Machine-learning estimates, not calculations

When Hf_{Al}–Se_{O} in sapphire (alumina) is calculated with ML-estimated HSE, the pairing energy (Hf_{Al}⁺ + Se_{O}³⁺ -> (Hf_{Al}-Se_{O})⁴⁺, isolated defects minus complex) is -0.95 eV.
We ran ML-predicted HSE on Al_{Ga}–Y_{Ga} in wurtzite gallium nitride (P6₃mc, No. 186) and found that its pairing energy (Al_{Ga}⁰ + Y_{Ga}⁰ -> (Al_{Ga}-Y_{Ga})⁰, isolated defects minus complex) is 0.03 eV.
We ran ML-predicted HSE on Si_{O}–Naᵢ in m-zirconia and found that its pairing energy (Si_{O}²⁺ + Naᵢ⁺ -> (Si_{O}-Naᵢ)³⁺, isolated defects minus complex) is 0.04 eV.
When W_{In}–Va_{O} in c-indium oxide is calculated with estimated HSE, the pairing energy (W_{In}³⁺ + Va_{O}⁺ + e⁻ -> (W_{In}-Va_{O})³⁺, isolated defects minus complex) is -0.16 eV.